{"formula": "Sb(0001) on Mo2C(101) (ζ-Fe2N structure)", "xc": "ML-r2SCAN+rVV10", "spacing [Å]": 1.8}
{"formula": "Bi2O16Te2W3", "sg": "No. 15", "xc": "ML-r2SCAN meta-GGA", "reflectance below the gap": 0.15}
{"formula": "Ca2O5Sc2", "sg": "No. 229", "xc": "ML-r2SCAN meta-GGA", "mean phonon frequency [cm-1]": 324}
{"formula": "P2Rb", "sg": "No. 12", "xc": "ML-r2SCAN + spin-orbit coupling", "r2SCAN gap with the coupling [eV]": 1.3}